Calculated results with some random noise added

HfZrO4 in Pc, vacancy of O next to a vacancy of O, an ordered alloy / approximate HSE06 / transition level above valence band (+2/+1): 3.25 eV
alpha-quartz GeO2 in P3121, No. 152, complex formed by Ge-site Hf and the Ge vacancy / approximate HSE06 (remark: the host may rearrange around Hf_Ge–v_Ge(+2); the host may rearrange around Hf_Ge–v_Ge(+1); a lower state of Hf_Ge–v_Ge(+2) may be missing) / transition level above valence band (+2/+1): 0.22 eV
monoclinic HfO2 in P21/c, No. 14, complex formed by O-site N and Hf-site Sr / approximate HSE06 (remark: N_O–Sr_Hf(0) has rearranged away from the named sites; the host may rearrange around N_O–Sr_Hf(0)) / transition level above valence band (0/-1): 2.43 eV
theta-Al2O3 in C2/m, vacancy of Al next to interstitial H / approximate HSE06 / transition level above valence band (-1/-2): 1.81 eV
AlN (aluminum nitride), complex formed by N-site C and Al-site Ti / approximate HSE06 (remark: C_N–Ti_Al(+4) may not be converged) / transition level above valence band (+4/+1): 0.39 eV
2H-WSe2, complex formed by W-site Mo and the Se vacancy / approximate HSE06 / transition level above valence band (0/-1): 1.06 eV
wurtzite GaN in P63mc, Li on Ga's site next to Sc on Ga's site / approximate HSE06 / transition level above valence band (0/-1): 0.53 eV
bixbyite In2O3, complex formed by In-site Si and a native O interstitial / approximate HSE06 / transition level above valence band (+1/-1): 1.43 eV
h-BN in P63/mmc, No. 194, N-site O / approximate HSE06 / transition level above valence band (0/-1): 4.93 eV
GaP (gallium phosphide), complex formed by Ga-site Mg and the Ga vacancy / approximate HSE06 (remark: Mg_Ga–v_Ga can rearrange into a lower defect) / transition level above valence band (-3/-4): 1.78 eV
α-quartz SiO2 in P3221, No. 154, complex formed by Si-site Sn and a native O interstitial / approximate HSE06 / transition level above valence band (+2/+1): 1.04 eV
Si, complex formed by a substitutional Ga dopant and interstitial Ni / approximate HSE06 / transition level above valence band (0/-1): 0.52 eV
β-Ga2O3 in C2/m, No. 12, complex formed by Ga-site Al and Ga-site Fe / approximate HSE06 / transition level above valence band (0/-1): 3.73 eV
MgO (magnesium oxide), complex formed by Mg-site Ga and O-site N / approximate HSE06 (remark: Ga_Mg–N_O(+4) may not be converged) / transition level above valence band (+4/+2): 0.03 eV
zinc-blende GaAs in F-43m, Zn on Ga's site next to a vacancy of Ga / approximate HSE06 (remark: Zn_Ga–v_Ga can rearrange into a lower defect) / transition level above valence band (-2/-3): 0.55 eV
ZnTe in F-43m, P on Te's site next to a vacancy of Te / approximate HSE06 (remark: the host may rearrange around P_Te–v_Te(-1); P_Te–v_Te can rearrange into a lower defect) / transition level above valence band (+1/-1): 1.19 eV